## Nb₇Rh₁₂Ti (space group Pm)
ML-r2SCAN, quasi-harmonic to first order results
r2SCAN-calculated average linear thermal expansivity at T = 300 K: 8.1 10⁻⁶/K

## Zr8N5 (space group R-3m)
ML-r2SCAN, quasi-harmonic to first order results
r2SCAN-calculated average linear thermal expansivity at T = 300 K: 5.9 10⁻⁶/K

## B₈Cr₂NdSc (space group Amm2)
ML-r2SCAN results
orientation-averaged linear expansion coefficient α(300 K): 6.0 10⁻⁶/K

## Pt2Zn (space group P-62m)
ML-r2SCAN, quasi-harmonic to first order results
r2SCAN-calculated average linear thermal expansivity at T = 300 K: 12.0 10⁻⁶/K

## CaGa₄O₇ (space group P6₃/m)
ML-r2SCAN results
orientation-averaged linear expansion coefficient α(300 K): 5.1 10⁻⁶/K

## GeHf₈Si₇ (space group P1̄)
ML-r2SCAN, quasi-harmonic to first order results
r2SCAN-calculated average linear thermal expansivity at T = 300 K: 7.6 10⁻⁶/K

## Ag₃AsCaGeS₆ (space group P1̄)
ML-r2SCAN results
orientation-averaged linear expansion coefficient α(300 K): 16.5 10⁻⁶/K

## AlInO₂ (space group R3̄m)
ML-r2SCAN results
orientation-averaged linear expansion coefficient α(300 K): 8.5 10⁻⁶/K

## Au₃La₃Sb₄ (space group I4̄3d)
ML-r2SCAN, quasi-harmonic to first order results
r2SCAN-calculated average linear thermal expansivity at T = 300 K: 13.6 10⁻⁶/K

## Nd2Hf6H4N3 (space group P-3m1)
ML-r2SCAN results
orientation-averaged linear expansion coefficient α(300 K): 7.4 10⁻⁶/K

## RhSSeTl (space group C2)
ML-r2SCAN, quasi-harmonic to first order results
r2SCAN-calculated average linear thermal expansivity at T = 300 K: 14.4 10⁻⁶/K

## Ge₂Ni₃Ta (space group C2/m)
ML-r2SCAN, quasi-harmonic to first order results
r2SCAN-calculated average linear thermal expansivity at T = 300 K: 9.9 10⁻⁶/K

## rhodium monoboride (space group Pnma)
ML-r2SCAN results
orientation-averaged linear expansion coefficient α(300 K): 7.3 10⁻⁶/K

## Ni₃S₂Se (space group Fm3̄m)
ML-r2SCAN, quasi-harmonic to first order results
r2SCAN-calculated average linear thermal expansivity at T = 300 K: 10.4 10⁻⁶/K

## GaMg₂NbO₆ (space group R3)
ML-r2SCAN results
orientation-averaged linear expansion coefficient α(300 K): 8.5 10⁻⁶/K

## HfPtRh₂ (space group Cmcm)
ML-r2SCAN, quasi-harmonic to first order results
r2SCAN-calculated average linear thermal expansivity at T = 300 K: 8.2 10⁻⁶/K

## PrSc2Si4 (space group Cmcm)
ML-r2SCAN results
orientation-averaged linear expansion coefficient α(300 K): 10.7 10⁻⁶/K

## GaSiTa₃ (space group Pmc2₁)
ML-r2SCAN results
orientation-averaged linear expansion coefficient α(300 K): 6.6 10⁻⁶/K

## Al₁₀S₁₂Se₈Sn₅ (space group I4̄)
ML-r2SCAN, quasi-harmonic to first order results
r2SCAN-calculated average linear thermal expansivity at T = 300 K: 8.8 10⁻⁶/K

## CrCu₃ (space group P4/nmm)
ML-r2SCAN, quasi-harmonic to first order results
r2SCAN-calculated average linear thermal expansivity at T = 300 K: 15.0 10⁻⁶/K

## HfNbSb₂Y₂ (space group Immm)
ML-r2SCAN, quasi-harmonic to first order results
r2SCAN-calculated average linear thermal expansivity at T = 300 K: 8.8 10⁻⁶/K

## Bi₂FeO₆Sc (space group P2₁)
ML-r2SCAN, quasi-harmonic to first order results
r2SCAN-calculated average linear thermal expansivity at T = 300 K: 7.9 10⁻⁶/K

## nordenskiöldine (B₂CaO₆Sn)
ML-r2SCAN results
orientation-averaged linear expansion coefficient α(300 K): 5.5 10⁻⁶/K

## stannite-type copper iron tin selenide
ML-r2SCAN+rVV10, quasi-harmonic to first order results
r2SCAN-calculated average linear thermal expansivity at T = 300 K: 8.5 10⁻⁶/K